According to ML-r²SCAN+rVV10 with HSE06 band edges, wurtzite-type AlN(11−20) with a Bi(0001) overlayer has an n-type Schottky barrier of 3.25 eV.

According to ML-r²SCAN+rVV10 with HSE06 band edges, rhombohedral trifluoride-type AlF3(01−12) with a Ru(0001) overlayer has an n-type Schottky barrier of 2.34 eV.